Learned estimates of DFT results for materials that may not exist (not simulated directly)

VN(100)/monolayer GaTe contact by ML-r²SCAN+rVV10 with HSE06 band edges (remark: this method failed a lab check) => electron barrier 0.41 eV
In(101)/monolayer WS2 contact by ML-r²SCAN+rVV10 with HSE06 band edges (remark: this method failed a lab check) => electron barrier 0.35 eV
monolayer GeS on TiN(110) by ML-r²SCAN+rVV10 with HSE06 band edges (remark: this method failed a lab check) => electron barrier 1.23 eV
monolayer ZrS2 on HfTe2 by ML-r²SCAN+rVV10 with HSE06 band edges (remark: this method failed a lab check) => electron barrier 0.26 eV
Sb(0001)/monolayer Bi2Se3 contact by ML-r²SCAN+rVV10 with HSE06 band edges (remark: this method failed a lab check) => electron barrier -0.72 eV
monolayer MoTe2 on MoSi2(110) by ML-r²SCAN+rVV10 with HSE06 band edges (remark: this method failed a lab check) => electron barrier 0.51 eV
IrTe2/monolayer MoSSe (Se side down) contact by ML-r²SCAN+rVV10 with HSE06 band edges (remark: this method failed a lab check) => electron barrier 1.16 eV
Pb(111)/monolayer TiS3 contact by ML-r²SCAN+rVV10 with HSE06 band edges (remark: this method failed a lab check) => electron barrier 0.19 eV
TiC(100)/monolayer MoSi2N4 contact by ML-r²SCAN+rVV10 with HSE06 band edges (remark: this method failed a lab check) => electron barrier 0.77 eV
Pt(110)/monolayer BiOBr contact by ML-r²SCAN+rVV10 with HSE06 band edges (remark: this method failed a lab check) => electron barrier -0.24 eV
MoSi2(110)/monolayer ZrS3 contact by ML-r²SCAN+rVV10 with HSE06 band edges (remark: this method failed a lab check) => electron barrier 0.10 eV
PtTe2/monolayer HfSe2 contact by ML-r²SCAN+rVV10 with HSE06 band edges (remark: this method failed a lab check) => electron barrier 0.22 eV
Ag(111)/monolayer SnSe2 contact by ML-r²SCAN+rVV10 with HSE06 band edges (remark: this method failed a lab check) => electron barrier 0.00 eV
monolayer HfS2 on As(0001) by ML-r²SCAN+rVV10 with HSE06 band edges (remark: this method failed a lab check) => electron barrier 0.24 eV
Au(100)/monolayer SnSe contact by ML-r²SCAN+rVV10 with HSE06 band edges (remark: this method failed a lab check) => electron barrier 0.85 eV
Mo(111)/monolayer Sb2Te3 contact by ML-r²SCAN+rVV10 with HSE06 band edges (remark: this method failed a lab check) => electron barrier -0.26 eV
Y(0001)/monolayer α-In2Se3 (tetrahedral In down) contact by ML-r²SCAN+rVV10 with HSE06 band edges (remark: this method failed a lab check) => electron barrier 0.39 eV
TiN(110)/monolayer ZrNCl contact by ML-r²SCAN+rVV10 with HSE06 band edges (remark: this method failed a lab check) => electron barrier -0.17 eV
monolayer BiOBr on Y(10-10) by ML-r²SCAN+rVV10 with HSE06 band edges (remark: this method failed a lab check) => electron barrier -0.59 eV
monolayer SnO on Cu(100) by ML-r²SCAN+rVV10 with HSE06 band edges (remark: this method failed a lab check) => electron barrier 1.59 eV
1T-TaSe2/monolayer GeS contact by ML-r²SCAN+rVV10 with HSE06 band edges (remark: this method failed a lab check) => electron barrier 1.81 eV
monolayer MoSi2N4 on 1T-TaS2 by ML-r²SCAN+rVV10 with HSE06 band edges (remark: this method failed a lab check) => electron barrier 1.60 eV
monolayer MoSSe (S side down) on As(0001) by ML-r²SCAN+rVV10 with HSE06 band edges (remark: this method failed a lab check) => electron barrier 0.17 eV
Ir(110)/monolayer PbI2 contact by ML-r²SCAN+rVV10 with HSE06 band edges (remark: this method failed a lab check) => electron barrier 0.57 eV
monolayer SnSe2 on Cu(111) by ML-r²SCAN+rVV10 with HSE06 band edges (remark: this method failed a lab check) => electron barrier 0.02 eV
Re(0001)/monolayer ZrNCl contact by ML-r²SCAN+rVV10 with HSE06 band edges (remark: this method failed a lab check) => electron barrier 0.08 eV
Sn(100)/monolayer phosphorene contact by ML-r²SCAN+rVV10 with HSE06 band edges (remark: this method failed a lab check) => electron barrier 0.45 eV
IrO2(110)/monolayer MoSi2N4 contact by ML-r²SCAN+rVV10 with HSE06 band edges (remark: this method failed a lab check) => electron barrier 1.63 eV
Cu(110)/monolayer BiOCl contact by ML-r²SCAN+rVV10 with HSE06 band edges (remark: this method failed a lab check) => electron barrier -0.43 eV
NbC(100)/monolayer PtSe2 contact by ML-r²SCAN+rVV10 with HSE06 band edges (remark: this method failed a lab check) => electron barrier 0.55 eV
monolayer ZrSe2 on ZrN(100) by ML-r²SCAN+rVV10 with HSE06 band edges (remark: this method failed a lab check) => electron barrier 0.18 eV
monolayer BiOCl on Hf(0001) by ML-r²SCAN+rVV10 with HSE06 band edges (remark: this method failed a lab check) => electron barrier 0.33 eV